Surrogate-model predictions

Fm-3m CoSi2(111) on I41/a CaMoO4(101) / estimated r2SCAN+rVV10 (remark: this method failed a lab check: work of separation) / work of separation 0.82 J/m²
P-3m1 PtTe2(0001) on Pm-3m BaSnO3(100) / estimated r2SCAN+rVV10 (remark: this method failed a lab check: work of separation) / work of separation 0.53 J/m²